Task: estimate the ML-r²SCAN result for a (112)-oriented surface of orthorhombic Zr₈Be₁₂ZnGa₃ intermetallic (Pmmm).
Answer: WF 4.00 eV

Task: estimate the ML-r²SCAN result for a (0001)-oriented surface of hexagonal LaHfN₂ (lanthanum hafnium nitride) (P6₃/mmc).
Answer: WF 3.00 eV